Output of a DFT surrogate for materials that may not exist (not simulated directly)

Q: What does ML-HSE give for CuGeN8PtSc2Si2Zn (Pc, No. 7)?
A: The predicted energy gap is 1.04 eV.

Q: What does ML-HSE give for ordered LiIn0.125Ga0.875Te2 (P1, No. 1)?
A: The predicted energy gap is 2.35 eV.

Q: What does ML-HSE give for O9Pb4Rb2Te (Fm-3m, No. 225)?
A: The predicted energy gap is 3.06 eV.

Q: What does ML-HSE give for CsNa2S8Ta (P4/nnc, No. 126)?
A: The predicted energy gap is 2.82 eV.

Q: What does ML-HSE give for AsNb7Nd8O32 (C2, No. 5) (remark: 4f levels left out)?
A: The predicted energy gap is 5.23 eV.

Task: estimate the ML-HSE result for C13H3BCl6F2N2S (P-1, No. 2).
Answer: predicted energy gap 2.20 eV

Task: estimate the ML-HSE result for AuGaTe2 (Fdd2).
Answer: predicted energy gap 1.31 eV

Task: estimate the ML-HSE result for Br6HgPt (P-31c, No. 163).
Answer: predicted energy gap 2.39 eV

Task: estimate the ML-HSE result for CdIn5O12Sn2 (I4/mmm, No. 139).
Answer: predicted energy gap 0.00 eV

Task: estimate the ML-HSE result for LaAgF4 (C2/m).
Answer: predicted energy gap 4.63 eV

Task: estimate the ML-HSE result for Hg2(HF)(OH)2F2 (Fdd2).
Answer: predicted energy gap 2.93 eV

Task: estimate the ML-HSE result for F48S7W (Im-3m, No. 229).
Answer: predicted energy gap 6.99 eV

Q: What does ML-HSE give for Cu4Mn3Te (Amm2, No. 38)?
A: The predicted energy gap is 0.00 eV.

Task: estimate the ML-HSE result for BaCaSi2P4 (I-4).
Answer: predicted energy gap 1.57 eV

Task: estimate the ML-HSE result for Al4O9Ru2 (P-3c1, No. 165).
Answer: predicted energy gap 1.62 eV

Q: What does ML-G0W0 with spin-orbit coupling give for F11Na2OsZr (P2_1/c, No. 14)?
A: The predicted energy gap is 5.68 eV.

Q: What does ML-HSE give for Co2CrMn4O12Sn (R-3, No. 148)?
A: The predicted energy gap is 2.00 eV.

Q: What does ML-HSE give for InLaSe27Sr2W7 (Cc, No. 9)?
A: The predicted energy gap is 1.73 eV.

Q: What does ML-HSE give for ordered CsTiPSe2.5S2.5 (P2_1, No. 4)?
A: The predicted energy gap is 2.11 eV.

Task: estimate the ML-HSE result for Mn2Ni11Pt2Se20 (F-43m).
Answer: predicted energy gap 0.00 eV

Task: estimate the ML-HSE result for As2F12H2Na2O2 (P-1, No. 2).
Answer: predicted energy gap 6.19 eV

Task: estimate the ML-HSE result for SrCdAs2 (Pnma).
Answer: predicted energy gap 0.23 eV

Task: estimate the ML-DD-r2SCANH with spin-orbit coupling result for O8Sn4Sr (P-1, No. 2).
Answer: predicted energy gap 3.43 eV

Task: estimate the ML-HSE result for CuKSSe2Th (Cmcm, No. 63).
Answer: predicted energy gap 2.50 eV